The following values are all machine-learning estimates of the named functional's results, rather than calculations or measurements. Some random noise has been added.

Note on a pair of adjacent defects in ML molybdenum ditelluride comprising Ta substituting for Te and a vacancy on the Mo sublattice: association energy (energy released on pairing, with all species neutral) with estimated HSE06 is 3.2 eV.
For the (Cd(Ge) + C(Ge)) complex in zinc-blende SiGe (ordered alloy phase), estimated HSE06 gives the binding energy (positive if they attract) (between neutral defects) as about 0.5 eV.
The estimated r2SCAN value of the interfacial work of separation (both surfaces relaxed, impurity retained by the one that binds it more strongly) for the interface between titanium nitride (001) and zirconia(210) (polar orthorhombic hafnia type) containing B at 12.1 atoms per nm² (remark: not checked against measurements) is 0.93 J m⁻².
Using estimated HSE06, we find that the association energy for neutral pair from neutral constituents (positive if bound) for Zr on Si's site next to interstitial Au in diamond cubic Si (Fd-3m) is about 3.11 eV.
If estimated HSE06 is used for Sr on Si's site next to interstitial Cu in 4H-SiC (P63mc), the resulting binding energy (energy released on pairing) for neutral defects is 3.3 eV.
[estimated r2SCAN] The segregation energy per dopant atom for a single Bi atom replacing Ge at the interface that germanium(001) forms with amorphous gallium oxide (remark: an idealized interface; a learned potential made the glass) is -0.82 eV.
For the work of separation of a layer of niobium(110) on a substrate of B-type pentoxide-structured niobium pentoxide (111) with Cr at a coverage of 0.62 ML sandwiched between them (remark: this method failed a lab check: a work of adhesion's change between two substrates), estimated r2SCAN+rVV10 yields 2.20 J m⁻².
Going by estimated r2SCAN, the separation energy per unit area (after relaxation, impurity kept on the side that minimizes the energy) for iridium(111) in contact with hafnium oxide (110) (polar orthorhombic hafnia type) across an interface containing H at an areal density of 2.7 nm^-2 (remark: not checked against measurements) should be 1.1 J m⁻².
The estimated HSE06 value of the binding energy E<sub>b</sub> (positive means attraction) for neutral defects for a scandium–chlorine defect pair (Sc<sub>i</sub>–Cl<sub>O</sub>) in tetragonal GeO<sub>2</sub> is -0.6 eV.
For tin(100) on FeSi-structured cobalt monosilicide (110) with 6.2 B atoms per square nanometre trapped beneath the film (remark: this method has passed no lab check, and failed one on pairs that react), the relaxed interfacial work of separation at the estimated r2SCAN+rVV10 level of theory is 1.1 J m⁻².
Estimated relaxed separation work for cadmium(0001) on matlockite-structured lanthanum oxybromide (001) with C at 0.62 monolayer coverage between them (remark: not checked against measurements) (estimated r2SCAN): 0.1 J m⁻².
System: the defect in Si-I made by adding an extra N atom between lattice sites to a vacancy decorated with two In on adjacent substitutional sites; functional: estimated HSE06; interstitial detachment energy (cost of moving the added interstitial far from the cluster, all species neutral): about 4.2 eV.
When a single N interstitial placed at the Pt2Sn3 (relaxed from COD 1522860)-on-silicon(001) interface (remark: an idealized interface) is treated with estimated r2SCAN, the dopant segregation energy (positive if the dopant prefers the semiconductor interior to every interface site) is -2.28 eV.
